Read every value below as a machine-learned estimate of what the stated method would give, not as a calculation or measurement. Some random noise has been added.

Method: surrogate DFT (r2SCAN); property: relaxed film-substrate work of separation; structure: indium (101) deposited over 0.67 ML of H on vanadium carbide (001) (rock salt structure) (remark: not checked against measurements); value: 0.2 J/m2.
If you need the association energy for neutral pair from neutral constituents (positive = bound) for the V_Te-Pd_i associate in zinc-blende CdTe, surrogate hybrid DFT (HSE06) gives 1.6 eV.
Based on surrogate hybrid DFT (HSE06), the binding energy (positive if they attract) (between neutral defects) for the (Sc<sub>i</sub>–Be<sub>Ce</sub>) defect complex in fluorite CeO<sub>2</sub> is estimated at 5.98 eV.
This section concerns Sn occupying one Ge site at the buried interface of TiZrO4-covered germanium (100) (remark: an idealized interface; a learned potential made the glass), whose segregation energy (minimum dopant energy over interface sites minus its energy within the semiconductor) in surrogate DFT (r2SCAN) is -0.4 eV.
If you need the binding energy (positive if they attract) (between neutral defects) for Si substituting for Se complexed with Sb substituting for Se (Si_Se–Sb_Se) in 2H-tungsten diselenide (P6_3/mmc, no. 194), surrogate hybrid DFT (HSE06) gives 0.32 eV.
For the Sc interstitial at the interface between zinc and silicon (110) (remark: an idealized interface), the interface segregation energy (lowest-energy interface site minus semiconductor bulk site) expected from surrogate DFT (r2SCAN) is -2.4 eV.
The surrogate r²SCAN+rVV10 result for the interfacial work of separation of the interface between tungsten (110) and lanthanum oxyorthosilicate (-101) (X1 oxyorthosilicate structure) containing 11.7 atoms of B per square nanometre (remark: this method failed a lab check: a work of adhesion's change between two substrates) is 1.10 J/m2.
Question: For one Mn atom in an interstitial position at the silicon (100) face beneath a layer of Cu3Se2 (relaxed from COD 9009856) (remark: an idealized interface), what is the interface segregation energy (lowest-energy interface site minus semiconductor bulk site) in surrogate DFT (r2SCAN)? Answer: -0.8 eV.
According to surrogate hybrid DFT (HSE06), the pairing energy for neutral defects (positive if bound) for interstitial Al next to interstitial N in zinc-blende SiGe (F-43m, an ordered alloy) equals about 2.6 eV.
The pair binding energy for neutral defects (positive means attraction) for the Zr–Li complex (Zr_Si–Li_i) in zinc-blende Si0.5Ge0.5 (F-43m, an ordered alloy), according to surrogate hybrid DFT (HSE06), is 0.9 eV.
The surrogate hybrid DFT (HSE06) functional places the binding energy (positive if they attract) (between neutral defects) for a substitutional Cl atom adjacent to a substitutional Pd atom in diamond-cubic germanium at 2.2 eV.
Here the total cluster binding energy for a cluster of one Sb and two As substituted next to a vacancy in Si (remark: all defects neutral) is given by surrogate hybrid DFT (HSE06) as 5.17 eV.
Applied to Be on the Si sublattice at the interface that silicon (110) forms with Mo3Ge (A15) (remark: an idealized interface), surrogate DFT (r2SCAN) gives the segregation energy (final minus initial energy as the dopant leaves the semiconductor interior for the best interface site) as -1.39 eV.
Density functional theory with surrogate r²SCAN+rVV10 puts the relaxed interfacial work of separation for the interface between tantalum (110) and hafnium oxide (101) (tetragonal zirconia structure) containing 7.4 atoms/nm² of C (remark: this method failed a lab check: a work of adhesion's change between two substrates) at 1.26 J/m2.
Property: Eb (positive means attraction) for neutral defects; system: a vacancy–Mo defect pair (V(O)–Mo(Ce)) in ceria (CeO2) (Fm-3m); surrogate hybrid DFT (HSE06) value: 0.57 eV.
Applied to S occupying one Si site at the SiGe (110) face beneath a layer of gold (remark: an idealized interface), surrogate DFT (r2SCAN) gives the dopant segregation energy (positive if the dopant prefers the semiconductor interior to every interface site) as -2.57 eV.
Property: segregation energy (energy change on moving the dopant from inside the semiconductor to its most stable interface site); system: an interstitial Co atom located at the SiGe (110)/C49-TiSi2 boundary (remark: an idealized interface); surrogate DFT (r2SCAN) value: -3.31 eV.
